Estimated by a model fitted to DFT

Task: estimate the ML-estimated r2SCAN+rVV10 result for Fm-3m Co2FeAl(111) on P63/mmc Ti2InN(0001).
Answer: work of separation W$_{sep}$ 4.87 J m⁻²

Task: estimate the ML-estimated r2SCAN+rVV10 result for YGa$_{2}$(0001) deposited on SiO$_{2}$(101) [P4$_{1}$2$_{1}$2] (remark: this method failed a lab check: work of separation).
Answer: work of separation W$_{sep}$ 2.99 J m⁻²

Q: What does ML-estimated r2SCAN+rVV10 give for ThGe(100) deposited on Bi$_{3}$Se$_{4}$(0001)?
A: The work of separation W$_{sep}$ is 1.14 J m⁻².

Q: What does ML-estimated r2SCAN+rVV10 give for BeS(111)B deposited on WSe$_{2}$(0001)?
A: The work of separation W$_{sep}$ is 0.52 J m⁻².

Task: estimate the ML-estimated r2SCAN+rVV10 result for Pt$_{2}$Si(100) deposited on Sm$_{2}$O$_{2}$Se(01$\bar{1}$1) (remark: this method failed a lab check: work of separation).
Answer: work of separation W$_{sep}$ 1.12 J m⁻²

Task: estimate the ML-estimated r2SCAN+rVV10 result for Y$_{3}$Ge$_{5}$(011) deposited on AlAs(100) (remark: this method failed a lab check: work of separation).
Answer: work of separation W$_{sep}$ 1.62 J m⁻²

Task: estimate the ML-estimated r2SCAN+rVV10 result for P42/mnm MgF2(100) on Pm-3m Rb3AuO(110).
Answer: work of separation W$_{sep}$ 0.32 J m⁻²

Q: What does ML-estimated r2SCAN+rVV10 give for P4/nmm NdSF(001) on I-4 Cu2ZnSnSe4(001)?
A: The work of separation W$_{sep}$ is 0.87 J m⁻².

Q: What does ML-estimated r2SCAN+rVV10 give for Nb(110) deposited on BP(110) (remark: this method failed a lab check: work of separation)?
A: The work of separation W$_{sep}$ is 4.33 J m⁻².

Q: What does ML-estimated r2SCAN+rVV10 give for Sr(111) on B-ended NbB2(0001) (aluminium diboride structure) (remark: this method has passed no lab check, and failed one on pairs that react)?
A: The work of separation W$_{sep}$ is 2.82 J m⁻².

Task: estimate the ML-estimated r2SCAN+rVV10 result for Pmmn Ag3Sn(100) on Fm-3m InTe(111).
Answer: work of separation W$_{sep}$ 0.99 J m⁻²

Task: estimate the ML-estimated r2SCAN+rVV10 result for P63/mmc Ti3AlC2(0001) on R-3m RbHoSe2(0001) (remark: this method failed a lab check: work of separation).
Answer: work of separation W$_{sep}$ 0.34 J m⁻²

Q: What does ML-estimated r2SCAN+rVV10 give for Ni(100) deposited on AgGaTe$_{2}$(110) (remark: this method failed a lab check: work of separation)?
A: The work of separation W$_{sep}$ is 2.04 J m⁻².

Q: What does ML-estimated r2SCAN+rVV10 give for FeAl$_{3}$Si$_{2}$(110) deposited on NbSe$_{2}$(0001)?
A: The work of separation W$_{sep}$ is 1.11 J m⁻².

Q: What does ML-estimated r2SCAN+rVV10 give for Au(001) on Ga2O3(11−20) (corundum structure) (remark: this method failed a lab check: a work of adhesion's change between two substrates)?
A: The work of separation W$_{sep}$ is 0.88 J m⁻².

Q: What does ML-estimated r2SCAN+rVV10 give for Pm-3m Ca3BiN(110) on Pna21 BeSiN2(010)?
A: The work of separation W$_{sep}$ is 1.11 J m⁻².

Q: What does ML-estimated r2SCAN+rVV10 give for RuAl(110) in contact with Ta$_{2}$O$_{5}$(100) (remark: this method failed a lab check: a work of adhesion's change between two substrates)?
A: The work of separation W$_{sep}$ is 1.5 J m⁻².

Q: What does ML-estimated r2SCAN+rVV10 give for Sb(01$\bar{1}$5) deposited on Cu$_{6}$Sn$_{5}$(001)?
A: The work of separation W$_{sep}$ is 1.01 J m⁻².

Task: estimate the ML-estimated r2SCAN+rVV10 result for Ni(001) on NiGe(111) (MnP structure) (remark: this method has passed no lab check, and failed one on pairs that react).
Answer: work of separation W$_{sep}$ 3.68 J m⁻²

Task: estimate the ML-estimated r2SCAN+rVV10 result for I4/mmm HfH2(101) on Pm-3m CsPbF3(100) (remark: this method failed a lab check: work of separation).
Answer: work of separation W$_{sep}$ 0.73 J m⁻²

Q: What does ML-estimated r2SCAN+rVV10 give for P63/mmc InSe(0001) on P-3m1 SrMg2N2(0001)?
A: The work of separation W$_{sep}$ is 0.41 J m⁻².

Q: What does ML-estimated r2SCAN+rVV10 give for Pm-3m BaNbO3(100) on Fm-3m NaCl(100) (remark: this method failed a lab check: work of separation)?
A: The work of separation W$_{sep}$ is 1.15 J m⁻².

Q: What does ML-estimated r2SCAN+rVV10 give for Pb(111) in contact with HfSi$_{2}$(111) (remark: this method has passed no lab check, and failed one on pairs that react)?
A: The work of separation W$_{sep}$ is 1.19 J m⁻².

Q: What does ML-estimated r2SCAN+rVV10 give for IrGe$_{4}$(10$\bar{1}$0) deposited on CoAl(100)?
A: The work of separation W$_{sep}$ is 4.42 J m⁻².

Task: estimate the ML-estimated r2SCAN+rVV10 result for Cmc21 Ge2ON2(110) on Pnma BaI2(100).
Answer: work of separation W$_{sep}$ 0.74 J m⁻²

Task: estimate the ML-estimated r2SCAN+rVV10 result for TiGa$_{3}$(001) deposited on ZrSiSe(001).
Answer: work of separation W$_{sep}$ 1.4 J m⁻²

Q: What does ML-estimated r2SCAN+rVV10 give for ScSb(100) deposited on Nb$_{5}$Te$_{4}$(100)?
A: The work of separation W$_{sep}$ is 0.24 J m⁻².

Task: estimate the ML-estimated r2SCAN+rVV10 result for TaN(11$\bar{2}$0) [P$\bar{6}$m2] deposited on PtSn$_{2}$(110).
Answer: work of separation W$_{sep}$ 2.17 J m⁻²

Task: estimate the ML-estimated r2SCAN+rVV10 result for CoPt(100) deposited on SrSn$_{2}$As$_{2}$(0001).
Answer: work of separation W$_{sep}$ 2.12 J m⁻²

Task: estimate the ML-estimated r2SCAN+rVV10 result for P63/mmc WB2(0001) on Fd-3m Fe3O4(111).
Answer: work of separation W$_{sep}$ 3.6 J m⁻²

Task: estimate the ML-estimated r2SCAN+rVV10 result for Pm-3m FeNi3(110) on Pa-3 MgTe2(110) (remark: this method failed a lab check: work of separation).
Answer: work of separation W$_{sep}$ 2 J m⁻²

Task: estimate the ML-estimated r2SCAN+rVV10 result for Mo(110) in contact with SrMoO$_{3}$(110) (remark: this method has passed no lab check, and failed one on pairs that react).
Answer: work of separation W$_{sep}$ 2.9 J m⁻²